a-Si0.68Sr0.25Al0.07O1.01N0.47
functional: ML-HSE06 hybrid DFT
remark: a learned potential made the glass
estimated electronic band gap taking tail states into account: 4.32 eV